Neural-network predictions for real and hypothetical materials (not calculations).

Within ML-DFT (r2SCAN), Mg in Ag at 700 K is found to have a free energy of segregation to grain boundaries of -0.13 eV.
Within ML-DFT (r2SCAN), Br in Ir at 850 K is found to have a free energy of segregation to grain boundaries of -1.73 eV.
Within ML-DFT (r2SCAN), Fe solute in hcp Co at 450 K is found to have a free energy of segregation to grain boundaries of -0.14 eV.
Within ML-DFT (r2SCAN), Mg in Mo at 600 K is found to have a free energy of segregation to grain boundaries of -0.52 eV.
Na in Ag at 750 K was studied in ML-DFT (r2SCAN), where its free energy of segregation to grain boundaries equals -0.24 eV.
nitrogen in copper at 400 K was studied in ML-DFT (r2SCAN), where its free energy of segregation to grain boundaries equals -0.68 eV.
Ga in Al at 900 K was studied in ML-DFT (r2SCAN), where its free energy of segregation to grain boundaries equals -0.24 eV.
Within ML-DFT (r2SCAN), lithium in platinum at 550 K is found to have a free energy of segregation to grain boundaries of 0.01 eV.